Surrogate-model predictions

InGaZnO4 in P2/m, Li_i defect with substitutional Te on the O site as its nearest neighbour, an ordered alloy / surrogate HSE06 / energy gain upon Te_O(+2) + Li_i(+1) → Te_O–Li_i(+3) -0.25 eV
HfZrO4 in Pc, single Ga atom replacing Zr in the first coordination shell of Cu on the Zr sublattice, an ordered alloy / estimated HSE06 / binding energy of the pair in charge state +1 0.91 eV
silicon, nearest-neighbor pair of a K_i interstitial and Bi on the Si site / ML-estimated HSE06 / binding energy (positive if they attract) (Fermi level at the conduction band's bottom) 0.11 eV
monoclinic ZrO2 in P21/c, Ca on Zr's site next to Re on Zr's site / ML-HSE06 / binding energy (positive if they attract) (Ca_Zr(-2) + Re_Zr(+1) → Ca_Zr–Re_Zr(-1)) 0.59 eV
molybdenite (MoS2) in P63/mmc, interstitial N beside substitutional As on the S sublattice / estimated HSE06 / pair binding energy (As_S(-1) + N_i(0) → As_S–N_i(-1)) 0.27 eV
hexagonal La2O3, complex of a vacancy on the La site and a Co atom at an interstitial site / surrogate HSE06 / binding energy (positive if they attract) (Fermi level at mid-gap) 2.01 eV
4H-SiC, vanadium substitutional on Si adjacent to a Sn substitutional on Si / surrogate HSE06 / pair binding energy for Sn(Si)× + vanadium(Si)′ → (Sn(Si)-vanadium(Si))′ (positive if bound) 0.02 eV
zircon (ZrSiO4), nearest-neighbour pair of the O-on-Zr substitution and the Ca_Si substitutional defect / ML-predicted HSE06 / association energy for Ca_Si(-2) + O_Zr(-2) → Ca_Si–O_Zr(-4) 0.4 eV